Estimates for ideal, clean interfaces

estimated r2SCAN+rVV10 predicts that cubic TiW(100) [bcc (100)] on L12 TmIn3(100) has a work of interfacial separation of 3.47 J/m². estimated r2SCAN+rVV10 predicts that hexagonal Sc5Si3(10-10) on cubic BaF2(111) (remark: this method failed a lab check: work of separation) has a work of interfacial separation of 1.09 J/m². estimated r2SCAN+rVV10 predicts that chalcopyrite MgGeP2(100) on cubic ZnGa2O4(111) has a work of interfacial separation of 2.25 J/m². estimated r2SCAN+rVV10 gives P4/mmm MnPt(110) on Fm-3m Na2Te(111) (remark: this method failed a lab check: work of separation) a work of interfacial separation of 0.71 J/m². estimated r2SCAN+rVV10 predicts that orthorhombic perovskite YScO3(001) on trigonal Sm2O2S(01-11) has a work of interfacial separation of 1.36 J/m². estimated r2SCAN+rVV10 gives Pm-3m ScPt(111) on Pm-3m LaPd3(100) a work of interfacial separation of 3.37 J/m². estimated r2SCAN+rVV10 predicts that P6/mmm FeSn(20-21) on P-3m1 BaMg2P2(10-11) (remark: this method failed a lab check: work of separation) has a work of interfacial separation of 0.83 J/m². estimated r2SCAN+rVV10 predicts that Cmcm ZrSi(010) on Pm-3m TlCl(110) (remark: this method failed a lab check: work of separation) has a work of interfacial separation of 0.59 J/m². estimated r2SCAN+rVV10 predicts that cubic NiAl(110) on tetragonal Y2BiO2(001) has a work of interfacial separation of 2.67 J/m². estimated r2SCAN+rVV10 predicts that VC(001) (rock salt structure) covered by Ta(110) (remark: this method has passed no lab check, and failed one on pairs that react) has a work of separation (WoS) of 4.62 J/m². estimated r2SCAN+rVV10 gives P6/mmm BaAg5(10-10) on P6/mmm MgB2(10-11) a work of interfacial separation of 1.56 J/m². estimated r2SCAN+rVV10 gives hexagonal Mn5Ge3(10-10) on TiSi2(010) [Cmcm] a work of interfacial separation of 2.73 J/m². estimated r2SCAN+rVV10 predicts that hexagonal TaB2(10-11) on tetragonal Ag4SiO4(101) (remark: this method failed a lab check: work of separation) has a work of interfacial separation of 2.02 J/m². estimated r2SCAN+rVV10 gives fcc Cu(100) on cubic Lu2Ti2O7(100) (remark: this method failed a lab check: work of separation) a work of interfacial separation of 0.92 J/m². estimated r2SCAN+rVV10 gives Fd-3m Fe3O4(110) on I41md NbP(001) a work of interfacial separation of 3.05 J/m². estimated r2SCAN+rVV10 gives tetragonal AgInSe2(101) on orthorhombic Ca3GeO(121) a work of interfacial separation of 1.42 J/m².